Rough figures, taken from calculations and perturbed at random

When the nearest-neighbour pair of substitutional Sr on the Hf site and a single Cu interstitial in monoclinic HfO2 is calculated with approximate HSE06 (remark: the host may rearrange around Sr_Hf–Cu_i(-3)), the ε(-1/-3) measured down from the conduction band edge is 0.7 eV.
When F at a site normally held by O and the La_Zr substitutional defect on neighbouring sites in Hf0.5Zr0.5O2 in hafnia's polar orthorhombic form, with Hf and Zr in alternate (001) planes is calculated with approximate HSE06 (remark: F_O–La_Zr(-2) has rearranged away from the named sites; the host may rearrange around F_O–La_Zr(-2)), the 0/-2 level relative to the VBM is 5.4 eV.